Estimates only: a machine-learned model predicted what each named method would give, and no value below is a calculation or measurement. Some random noise has been added.

Q: What is the ML-HSE06 association energy (energy released on pairing, with all species neutral) for one Cl atom in an interstitial position paired with the B interstitial at nearest-neighbour distance in germanium? A: 1.2 eV.
For the TiGe2/Ge(111) heterointerface hosting a single Au interstitial (remark: an idealized interface), we find the ML-r2SCAN dopant segregation energy (best interface site relative to the semiconductor interior, negative if the interface is preferred) to be -2.12 eV.
If ML-HSE06 is used for Ge (Fd-3m) containing interstitial F attached to the GaV cluster, the resulting interstitial detachment energy (cost of moving the added interstitial far from the cluster, all species neutral) is 2.3 eV.
Our ML-HSE06 estimate of the pair dissociation energy (energy needed to split the neutral pair into isolated neutral defects) for InGaAs2 containing Zn occupying one Ga site and the Li_Ga substitutional defect as nearest neighbours is 0.1 eV.
ML-r2SCAN+rVV10 relaxed separation work (lower of the values for leaving the impurity on the film or on the substrate) for W(110) on MoN(10-11) (δ-MoN structure) with Cl at a dose of 1.2e15 cm^-2 trapped beneath the film (remark: this method has passed no lab check, and failed one on pairs that react): 1.6 J/m².
If you need the relaxed separation energy per unit area for CrB-type VB(101) covered first with H impurities at 1.3e15 cm⁻² and then with NiAl(110) (remark: this method has passed no lab check, and failed one on pairs that react), ML-r2SCAN+rVV10 gives about 1.69 J/m2.
The ML-HSE06 prediction for the total binding energy of the GaSb3V cluster in silicon (remark: all defects neutral) is about 6.58 eV.
In ML-HSE06, the binding energy (drop in energy from two distant neutral defects to one neutral pair) associated with the nearest-neighbour pair of an extra N atom on the monolayer and P on the Se sublattice in monolayer WSe2 is about 1.1 eV.
Applied to the Sn-on-Sr substitution in the first coordination shell of an interstitial Pt atom in SrTiO3 (I4/mcm) (remark: all defects neutral), ML-HSE06 gives the defect-pair binding energy as 1.3 eV.
If ML-HSE06 is used for the 1NN complex of Sb occupying one Si site with Na substituting for Si in Si (Fd-3m), the resulting binding energy (separated minus paired, all defects neutral) is about 1.8 eV.
Entry for an interstitial Co atom paired with an interstitial Cr atom at nearest-neighbour distance in Si2N2O (Cmc21): ML-HSE06 pair dissociation energy (energy needed to split the neutral pair into isolated neutral defects) = 2.7 eV.
As for an interstitial S atom at the CoSi (FeSi type)/Ge(001) interface (remark: an idealized interface), the bulk-to-interface transfer energy (dopant energy at the best interface site minus that in the semiconductor) with ML-r2SCAN comes out at -2.3 eV.
Using ML-r2SCAN+rVV10, we find that the relaxed separation work for Co(0001)/rock salt-type TiC(110) with 6.6 atoms of N per square nanometre between film and substrate (remark: this method has passed no lab check, and failed one on pairs that react) is 3.36 J/m2.
Going by ML-r2SCAN, the segregation energy (energy change on moving the dopant from inside the semiconductor to its most stable interface site) for a single Ru interstitial at the buried interface of LaOs2-covered Si(111) (remark: an idealized interface) should be -2.4 eV.
Property: relaxed work of separation (impurity left on the energetically preferred surface); system: Al(111) on Nb-ended NbB2(0001) (aluminium diboride structure) with 6.9 Mg atoms per square nanometre between them (remark: this method has passed no lab check, and failed one on pairs that react); ML-r2SCAN+rVV10 value: 2.6 J/m2.
Checked the ML-HSE06 pair binding strength (energy by which the neutral pair lies below its separate neutral constituents) for a defect pair in HfSiO4 (I41/amd) with F at a site normally held by O next to a single Be atom replacing Si and got about 6.8 eV.
Question: For a pair of adjacent defects in AlAs comprising substitutional Ag on the Al site and one Ba atom in place of a host Al atom, what is the neutral binding energy (referenced to the two isolated neutral defects, positive if pairing is favoured) in ML-HSE06? Answer: 0.76 eV.
For a monovacancy with three Be and one As substituted in its first shell in Si (remark: all defects neutral), ML-HSE06 gives the overall binding energy as 6.5 eV.
